# Values estimated by a neural network (not first-principles results)

1. orthorhombic Ba$_{3}$WO$_{5}$Br$_{2}$ (space group Cmcm): ML-r2SCAN+U B$_{0}$ 45 GPa
2. tetragonal SrCoCr$_{4}$O$_{8}$ (space group I$\bar{4}$m2): ML-r2SCAN+U B$_{0}$ 171 GPa
3. Ba6Mg2ZrMo2O16 (space group I4/mmm): ML-r²SCAN B$_{0}$ 125 GPa
4. trigonal Al$_{12}$Ir$_{2}$Rh (space group P3$_{1}$): ML-r²SCAN B$_{0}$ 131 GPa
5. Mo5Si2 (space group C2/c): ML-r²SCAN B$_{0}$ 253 GPa
6. rhombohedral Sc$_{4}$Co$_{3}$Cu (space group R$\bar{3}$m): ML-r²SCAN B$_{0}$ 96 GPa
7. monoclinic Cu$_{2}$ZnMn(AsO$_{4}$)$_{2}$ (space group C2/m): ML-r2SCAN+U B$_{0}$ 130 GPa
8. Ag2Cd3P10 (space group R3m): ML-r²SCAN B$_{0}$ 64 GPa
9. TlAsP6S23 (space group P-1): ML-r2SCAN+rVV10 B$_{0}$ 15 GPa
10. cubic K$_{2}$Mg$_{3}$S$_{4}$ (space group I2$_{1}$3): ML-r2SCAN+rVV10 B$_{0}$ 32 GPa
11. monoclinic InTi$_{2}$AlPd$_{3}$As$_{4}$ (space group Pm): ML-r²SCAN B$_{0}$ 110 GPa
12. monoclinic Al$_{10}$Tl$_{7}$V$_{3}$Fe$_{6}$O$_{39}$ (space group P2/c): ML-r2SCAN+U B$_{0}$ 153 GPa
13. orthorhombic Sr$_{3}$Mn$_{2}$Ga$_{3}$ (space group Cmcm): ML-r²SCAN B$_{0}$ 37 GPa
14. orthorhombic Y$_{3}$InPo$_{6}$ (space group Cmc2$_{1}$): ML-r²SCAN B$_{0}$ 37 GPa
15. tetragonal MgNiPt$_{6}$ (space group P4/mmm): ML-r²SCAN B$_{0}$ 227 GPa
16. Hf2Zn3Pt8Au (space group I4/mmm): ML-PBEsol B$_{0}$ 218 GPa
17. tetragonal CaAc$_{2}$O$_{4}$ (space group I$\bar{4}$2d): ML-r²SCAN B$_{0}$ 104 GPa
18. orthorhombic In$_{2}$AlIrO$_{6}$ (space group Pnnm): ML-r²SCAN B$_{0}$ 197 GPa
19. tetragonal SrY$_{4}$Pd$_{5}$ (space group P4/mmm): ML-PBEsol B$_{0}$ 83 GPa
20. orthorhombic Sc$_{2}$Cu$_{9}$Zn (space group Cmmm): ML-r²SCAN B$_{0}$ 130 GPa
21. tetragonal HfZnPtAs (space group I$\bar{4}$m2): ML-r²SCAN B$_{0}$ 139 GPa
22. tetragonal La$_{5}$GaSe$_{4}$ (space group I4/m): ML-r2SCAN+rVV10 B$_{0}$ 68 GPa
23. Ti11B24As (space group R-3m): ML-r²SCAN B$_{0}$ 251 GPa
24. orthorhombic V$_{3}$MoMn$_{4}$ (space group Pmmm): ML-r²SCAN B$_{0}$ 96 GPa
25. Rb2UZrO6 (space group Fm-3m): ML-r²SCAN B$_{0}$ 148 GPa
26. trigonal K$_{4}$InTi$_{4}$SbTe$_{8}$ (space group P3m1): ML-PBEsol B$_{0}$ 36 GPa
27. rhombohedral ThMo$_{6}$Se$_{3}$S$_{5}$ (space group R3): ML-r²SCAN B$_{0}$ 103 GPa
28. monoclinic Th$_{7}$Ge$_{2}$Si$_{11}$ (space group Pm): ML-r²SCAN B$_{0}$ 99 GPa
29. tetragonal ZrCu$_{4}$Zn$_{4}$ (space group I4/mmm): ML-r²SCAN B$_{0}$ 128 GPa
30. Sc3TaB8 (space group R-3m): ML-r²SCAN B$_{0}$ 219 GPa
31. rhombohedral CuCoTe$_{6}$ (space group R$\bar{3}$): ML-r²SCAN B$_{0}$ 55 GPa
32. orthorhombic Zn$_{2}$CuAl$_{4}$ (space group Cmcm): ML-r²SCAN B$_{0}$ 94 GPa